Approximate values: calculated results with some random noise added.

Next is an O-on-C substitution paired with an O-on-C substitution in β-SiC, where approximate HSE puts the binding energy E_b (neutral pair from neutral constituents, positive means attraction) at about 0.2 eV.
The value we adopt for the approximate HSE binding energy E_b (neutral pair from neutral constituents, positive means attraction) of a Hf-on-Al substitution paired with the H interstitial in aluminum nitride AlN is 4.07 eV.
Approximate HSE puts the binding energy E_b (neutral pair from neutral constituents, positive means attraction) for C on Si's site next to a vacancy of Si in β-Si3N4 (P63/m) (remark: C_Si–v_Si can rearrange into a lower defect; v_Si can rearrange into a lower defect) at about 2.29 eV.
If you need the binding energy E_b (neutral pair from neutral constituents, positive means attraction) for a Ca-on-La substitution paired with a Ca-on-La substitution in rhombohedral AlLaO3, approximate HSE gives 0.0 eV.
The short answer is that the approximate HSE binding energy E_b (neutral pair from neutral constituents, positive means attraction) for In on Ga's site next to S on As's site in zinc-blende GaAs (F-43m) is 0.02 eV.
Evaluating the binding energy E_b (neutral pair from neutral constituents, positive means attraction) for an As-on-Si substitution paired with an O-on-C substitution in 4H-SiC with approximate HSE gives 1.7 eV.
In the case of a N-on-O substitution paired with a Sn-on-In substitution in indium gallium zinc oxide InGaZnO4 (#10, alloy in an ordered configuration), the binding energy E_b (neutral pair from neutral constituents, positive means attraction) from approximate HSE is about 1.09 eV.
